{"compound": "BaGaAlS4", "space_group": "Fddd", "method": "ML-r2SCAN+rVV10", "remark": "without LO-TO splitting", "maximum zone-center phonon frequency (no LO-TO splitting) [1/cm]": 489}
{"compound": "orthorhombic Bi1 Cs2 F5", "space_group": "#62", "method": "ML-r2SCAN meta-GGA", "remark": "without LO-TO splitting", "maximum zone-center phonon frequency (no LO-TO splitting) [1/cm]": 443}
{"compound": "orthorhombic C4 Fe1 Tb2", "space_group": "#72", "method": "ML-r2SCAN meta-GGA", "remark": "without LO-TO splitting", "maximum zone-center phonon frequency (no LO-TO splitting) [1/cm]": 1424}
{"compound": "cubic BiTe (bismuth monotelluride)", "space_group": "#225", "method": "ML-r2SCAN meta-GGA", "remark": "without LO-TO splitting", "maximum zone-center phonon frequency (no LO-TO splitting) [1/cm]": 114}
{"compound": "monoclinic O5 Sb1 V1", "space_group": "#15", "method": "ML-r2SCAN+rVV10", "remark": "without LO-TO splitting", "maximum zone-center phonon frequency (no LO-TO splitting) [1/cm]": 1002}
{"compound": "monoclinic Ni2 O8 Si2 Ti1", "space_group": "#4", "method": "ML-r2SCAN+U", "remark": "without LO-TO splitting", "maximum zone-center phonon frequency (no LO-TO splitting) [1/cm]": 1068}
{"compound": "SrNi(SeO3)2", "space_group": "C2/c", "method": "ML-r2SCAN+U", "remark": "without LO-TO splitting", "maximum zone-center phonon frequency (no LO-TO splitting) [1/cm]": 861}
{"compound": "orthorhombic O5 Sc2 Ti1", "space_group": "#36", "method": "ML-r2SCANh", "remark": "without LO-TO splitting", "maximum zone-center phonon frequency (no LO-TO splitting) [1/cm]": 777}